# Values estimated by a neural network for known or invented materials (not simulated directly)

Q: What does ML-r2SCAN give for Hf2InPd (P4/mmm)?
A: The C12 is 101 GPa.

Task: estimate the ML-r2SCAN result for Sc2FeAl (P4/mmm).
Answer: C12 56 GPa

Q: What does ML-r2SCAN give for Lu5O2S5 (C2/m)?
A: The C12 is 72 GPa.

Q: What does ML-r2SCAN give for V2RhCo (Fm-3m)?
A: The C12 is 185 GPa.

Task: estimate the ML-r2SCAN result for HfMoO2 (Pnma).
Answer: C12 141 GPa

Task: estimate the ML-r2SCAN result for Ti2PdPt5 (Pbam).
Answer: C12 190 GPa

Q: What does ML-r2SCAN give for Sc6Pb5 (Ibam)?
A: The C12 is 45 GPa.

Q: What does ML-r2SCAN give for La3Y3Hf2Zr4As6N6 (Pmmm)?
A: The C12 is 74 GPa.

Q: What does ML-r2SCAN give for Ti5ScIr2 (Cm)?
A: The C12 is 106 GPa.

Task: estimate the ML-r2SCAN result for Y2PtAuAl6 (Pm-3m).
Answer: C12 54 GPa

Task: estimate the ML-r2SCAN result for Ni2TeC (P63/mmc).
Answer: C12 89 GPa

Q: What does ML-r2SCAN+rVV10 give for Cr2VTe6 (C2/m)?
A: The C12 is 26 GPa.

Q: What does ML-r2SCAN give for ZrCe5Al3 (P63/mcm)?
A: The C12 is 31 GPa.

Task: estimate the ML-r2SCAN result for Ta4Ru2ZnSn (R-3m).
Answer: C12 181 GPa

Task: estimate the ML-r2SCAN result for Na2CaPt2 (I4/mmm).
Answer: C12 33 GPa

Q: What does ML-r2SCAN give for CaLa7NiSb2 (P63mc)?
A: The C12 is 27 GPa.